Surrogate-model predictions (not simulated directly):

At the ML-r2SCAN+rVV10 level, the (20-1) Nd4YTe7 surface (space group No. 12) shows a specific surface energy of 0.6 J m⁻².